1. Tl₃Bi₁₂SbTe₂₄ (P1): ML-HSE06+SOC effective mass of a hole (m*h) 0.51 m_e
2. ordered K₀.₅Rb₁.₅H₆PdO₆ (C2): ML-r2SCAN effective mass of a hole (m*h) 16.2 m_e
3. K₃Na₂RhF₉ (C2/m): ML-r2SCAN effective mass of a hole (m*h) 14.8 m_e
4. C₂H₂F₃NS (P2₁2₁2₁): ML-r2SCAN+rVV10 effective mass of a hole (m*h) 10.4 m_e
5. NaCaP₂Br₁₃ (P3̄): ML-r2SCAN+rVV10 effective mass of a hole (m*h) 3.8 m_e
6. N₁₇H₁₄O₇ (P1̄): ML-r2SCAN+rVV10 effective mass of a hole (m*h) 15.6 m_e
7. Co₃MnO₄ (Pmn2₁): ML-r2SCAN+U effective mass of a hole (m*h) 4.8 m_e
8. LaAs3O9 (C2221): ML-r2SCAN effective mass of a hole (m*h) 4.0 m_e